Estimates from a network trained on simulations for real and hypothetical materials (not first-principles results):

According to ML-r²SCAN, Fe2LuP2 (I4/mmm) has a bulk modulus of 166 GPa.